These calculated values have been blurred a little, so none is exact

| crystal | system | functional | fixed-charge binding energy for Ca_Hf(-2) + Ca_Hf(-2) → Ca_Hf–Ca_Hf(-4) [eV] |
|---|---|---|---|
| monoclinic HfO2 | nearest-neighbor pair of Ca at a Hf site and Ca on the Hf site | approximate HSE06 | -0.84 |